Surrogate-model predictions

polar orthorhombic HfO2 [Pca21], tantalum substituting for hafnium beside a niobium atom occupying a hafnium site / ML-estimated HSE06 / neutral complex dissociation energy: 0.52 eV